Machine-learning estimates for possibly hypothetical materials

Within ML-r²SCAN, LiVMnZn intermetallic (C222<sub>1</sub>, #20) is found to have an estimated E<sub>g</sub> (with SOC) of 0.02 eV. lead yttrium titanium oxide (PbY<sub>2</sub>Ti<sub>4</sub>O<sub>12</sub>) (Amm2, #38) was studied in ML-HSE, where its estimated E<sub>g</sub> (with SOC) equals 3.41 eV. MgV2Rh3Sb3 (Cc) was studied in ML-HSE, where its estimated E<sub>g</sub> (with SOC) equals 1.10 eV. zinc ruthenium sulfide (Zn<sub>3</sub>RuS<sub>8</sub>) (R-3, #148) was studied in ML-HSE, where its estimated E<sub>g</sub> (with SOC) equals 1.60 eV. Within ML-r²SCAN, MgIn<sub>4</sub>Ge<sub>7</sub>Ir<sub>2</sub> (P2/m, #10) is found to have an estimated E<sub>g</sub> (with SOC) of 0.00 eV. Within ML-r²SCAN, barium platinum sulfide (BaPt<sub>2</sub>S<sub>3</sub>) (P4<sub>1</sub>2<sub>1</sub>2, #92) is found to have an estimated E<sub>g</sub> (with SOC) of 1.36 eV. Within ML-r²SCANh, InGeTe (P-3m1, #164) is found to have an estimated E<sub>g</sub> (with SOC) of 0.54 eV. Within ML-r²SCAN+rVV10, C<sub>4</sub>H<sub>6</sub>AuClN<sub>2</sub> (P-1, #2) is found to have an estimated E<sub>g</sub> (with SOC) of 3.43 eV. KNa4Nb2Rb3Te12U2 (P212121) was studied in ML-HSE, where its estimated E<sub>g</sub> (with SOC) equals 1.15 eV. Within ML-r²SCAN+rVV10, C<sub>13</sub>H<sub>10</sub>Cl<sub>2</sub>N<sub>2</sub>PdS (P-1, #2) is found to have an estimated E<sub>g</sub> (with SOC) of 1.48 eV. SrAu<sub>3</sub>Mg<sub>2</sub> intermetallic (P6/mmm, #191) was studied in ML-r²SCAN, where its estimated E<sub>g</sub> (with SOC) equals 0.00 eV. NbZn<sub>2</sub>Fe<sub>9</sub> intermetallic (P-3m1, #164) was studied in ML-r²SCAN, where its estimated E<sub>g</sub> (with SOC) equals 0.00 eV.